Calculated results with some random noise added

| compound | space group | system | functional | remark | binding energy of the complex for N$_\text{O}^{3+}$ + Si$_\text{Hf}^{+}$ ⇌ (N$_\text{O}$–Si$_\text{Hf}$)$^{4+}$ (positive = bound) [eV] |
|---|---|---|---|---|---|
| HfO2 | Pca21 | N on O's site next to Si on Hf's site | approximate DFT-HSE06 | N_O–Si_Hf(+4) has rearranged away from the named sites | 2.85 |